Estimated by a model fitted to DFT

According to ML-predicted r2SCAN+rVV10, Pnma SrRuO3(100) on P42/mnm MgF2(101) (remark: this method failed a lab check: work of separation) has a separation work of 0.73 J/m^2.
At the ML-predicted r2SCAN+rVV10 level, a film of hexagonal Zr (0001) on orthorhombic LiC (011) (remark: this method failed a lab check: work of separation) shows a separation work of 1.85 J/m^2.
According to ML-predicted r2SCAN+rVV10, a film of bcc Mo (110) on tetragonal TlInSe₂ (100) (remark: this method failed a lab check: work of separation) has a separation work of 2.06 J/m^2.
According to ML-predicted r2SCAN+rVV10, Pm-3m Ti3InN(110) on P-4m2 InGaP2(001) [zincblende (100)] (remark: this method failed a lab check: work of separation) has a separation work of 4.02 J/m^2.
At the ML-predicted r2SCAN+rVV10 level, Pmmn Ag3Sn(100) on P-6m2 WC(10-10) shows a separation work of 2.03 J/m^2.
According to ML-predicted r2SCAN+rVV10, a film of cubic ScPt (110) on tetragonal SnO₂ (110) (remark: this method failed a lab check: work of separation) has a separation work of 2.36 J/m^2.
At the ML-predicted r2SCAN+rVV10 level, a film of cubic TaC (100) on hexagonal MnBi (10-10) shows a separation work of 0.75 J/m^2.
According to ML-predicted r2SCAN+rVV10, a film of tetragonal MnPd (110) on cubic AlAs (110) (remark: this method failed a lab check: work of separation) has a separation work of 1.92 J/m^2.
According to ML-predicted r2SCAN+rVV10, a film of cubic CaS (100) on trigonal Pr₂O₂S (01-11) has a separation work of 0.83 J/m^2.
According to ML-predicted r2SCAN+rVV10, a film of Au (111) on HfSi₂ (111) (remark: this method has passed no lab check, and failed one on pairs that react) has an ideal work of separation (W_sep) of 2.29 J/m^2.
According to ML-predicted r2SCAN+rVV10, a film of cubic NaCl (100) on orthorhombic In₄Se₃ (010) has a separation work of 0.17 J/m^2.
At the ML-predicted r2SCAN+rVV10 level, a film of orthorhombic RuB₂ (001) on trigonal Ti₂O (01-11) shows a separation work of 4.22 J/m^2.
According to ML-predicted r2SCAN+rVV10, a film of monoclinic PbTi₃O₇ (001) on rhombohedral Ba₂PCl (10-14) has a separation work of 1.03 J/m^2.
According to ML-predicted r2SCAN+rVV10, a film of tetragonal TaO₂ (100) on rutile IrO₂ (100) has a separation work of 2.79 J/m^2.
At the ML-predicted r2SCAN+rVV10 level, a film of Re (0001) on ZrSiO₄ (100) (remark: this method failed a lab check: a work of adhesion's change between two substrates) shows an ideal work of separation (W_sep) of 1.03 J/m^2.
At the ML-predicted r2SCAN+rVV10 level, a film of cubic ZrRu (110) on cubic YIr₂ (110) shows a separation work of 4.16 J/m^2.